| Crystal | Space group | Functional | n∞ |
|---|---|---|---|
| BaC2O2N4·3H2O | Pnma, no. 62 | ML-r²SCAN+rVV10 shifted to the HSE06 gap | 1.7 |
| Si6H22CuN4O8 | P-1, no. 2 | ML-r²SCAN+rVV10 shifted to the HSE06 gap | 1.53 |